Learned estimates of DFT results for known or invented materials

1. ZrW₂/GaN(0001̄) Schottky contact: ML-r²SCAN with HSE06 band edges (remark: this method failed a lab check) barrier height Φ_Bn 0.4 eV
2. TiSi₂(001) [Fddd]/TaRuSb(110) junction: ML-r²SCAN+rVV10 (remark: this method failed a lab check) work of interfacial separation 3.3 J/m2
3. amorphous Hf–Ti–Si–O (16.7 at.% Hf, 9.3 at.% Ti, 7.3 at.% Si and 66.7 at.% O): ML-r²SCAN+rVV10 (remark: a learned potential made the glass) Young modulus 117 GPa
4. In0.125Al0.875As0.6875P0.3125/In0.5625Ga0.4375As0.125P0.875 on GaAs(001): ML-HSE06 + SOC (remark: this method failed a lab check) conduction band discontinuity ΔE_c (positive if higher in In₀.₅₆₂₅Ga₀.₄₃₇₅As₀.₁₂₅P₀.₈₇₅) -0.1 eV
5. SrCa₂P₂ (space group P3̄m1, no. 164), oxygen substituting for phosphorus (O_P), defect formation energy minimized over growth conditions: ML-r²SCAN+rVV10 with HSE06 band edges (remark: further charges may be stable) defect formation energy with E_F halfway between the VBM and CBM 1.1 eV
6. copper monotelluride (CuTe) (space group Pnma, no. 62), single Te ↔ Cu site swap, charge: 0: ML-DFT (r2SCAN) energy required to interchange two atoms on nearby lattice sites 2.5 eV
7. Sr₃CaMnO₆ (space group R3̄c, no. 167): ML-r²SCAN+U (remark: without LO-TO splitting) highest phonon wavenumber at q = 0 (without LO–TO splitting) 592 cm-1
8. Ca₂Mn(BO₃)₂ (space group P1̄, no. 2): ML-r²SCAN+U effective mass of a hole (m*_h) 9 mₑ
9. CePdSi2 (space group Cmcm): ML-r²SCAN+rVV10 predicted electronic band gap 0.0 eV
10. GdB₆/Si(111) Schottky contact, with Sb segregated at the interface: ML-r²SCAN with HSE06 band edges (remark: this method failed a lab check; 4f levels left out) barrier height Φ_Bn 0.3 eV
11. barium pentatitanate (BaTi₅O₁₁) (space group P2₁/c, no. 14): ML-hybrid DFT (HSE06) electronic part of the relative permittivity (ε_el) 4.9
12. Al₅CrPt₄ (space group P4/mmm, no. 123): ML-DFT (r2SCAN) plasma frequency ω_p 5.2 eV
13. Ti₃CN₂ (space group C2/c, no. 15): ML-DFT (r2SCAN) intrinsic resistivity at 300 K 16 uOhm cm
14. bilayer Hg3AsSe4I: ML-r²SCAN+rVV10 (remark: this method failed a lab check) interlayer separation energy 0.31 J/m2
15. RaCa₅Zr₆(BO₃)₁₂ (space group C2, no. 5): ML-DFT (r2SCAN) clamped-ion permittivity ε_∞ computed with the r2SCAN functional 3.3
16. LiGeBO₄ (space group I4̄, no. 82), beryllium substituting for boron (Be_B), defect formation energy minimized over growth conditions: ML-r²SCAN with HSE06 band edges (remark: further charges may be stable) defect formation energy with E_F halfway between the VBM and CBM 0.5 eV